# Output of a DFT surrogate for known or invented materials (not first-principles results)

YbBi<sub>2</sub>O<sub>4</sub>I(001) [P4/mmm, tetragonal], from the bulk band edges by ML-DFT-HSE06 => VBM depth below vacuum 7.28 eV
SrGa2P2 [P63/mmc] by ML-DFT-r2SCAN => high-frequency dielectric constant ε<sub>∞</sub> 10.6